Machine-learning estimates for possibly hypothetical materials:

According to ML-r²SCAN+rVV10, amorphous In29Te64Se7 (remark: a learned potential made the glass) has a formation energy E_f of -0.22 eV/atom.